Machine-learning estimates, not calculations

[ML-estimated HSE06] diamond, Co_i-H_i pair: binding energy for E_F pinned at the valence band's top = -0.73 eV
[estimated HSE06] o-HfO2 (space group Pca21), 1NN complex of substitutional I on the O site with the Sc-on-Hf substitution: defect-pair binding energy for I_O(+3) + Sc_Hf(-1) → I_O–Sc_Hf(+2) = 1.28 eV
[ML-predicted HSE06 hybrid DFT] Si, substitutional silver next to an interstitial vanadium atom: pairing energy for Ag_Si^0 + vanadium_i^2+ → (Ag_Si-vanadium_i)^2+ (> 0 is attractive) = 1.06 eV
[ML-estimated HSE06] ZB GaAs, substitutional silicon on the gallium sublattice paired with interstitial copper: binding energy (positive if they attract) (Si_Ga(+1) + Cu_i(-1) → Si_Ga–Cu_i(0)) = 0.71 eV
[estimated HSE06] β-Ga2O3, Al on Ga's site next to Y on Ga's site: binding energy (attraction positive) for Al_Ga(0) + Y_Ga(0) → Al_Ga–Y_Ga(0) = 0.04 eV
[estimated HSE06] rutile TiO2 (space group P42/mnm), N on O's site next to interstitial H: fixed-charge binding energy (q = +8) = -0.02 eV
[ML-predicted HSE06] HfZrO4 (space group Pc), complex of a Fe_Zr substitution and scandium in place of one zirconium atom, an ordered alloy: reaction energy gain for Fe_Zr(-3) + Sc_Zr(-1) → Fe_Zr–Sc_Zr(-4) = -0.35 eV
[estimated HSE06] baddeleyite (ZrO2), complex of substitutional fluorine on the oxygen sublattice and a rhenium atom occupying a zirconium site: defect-pair binding energy for F_O(+1) + Re_Zr(-1) → F_O–Re_Zr(0) = 0.27 eV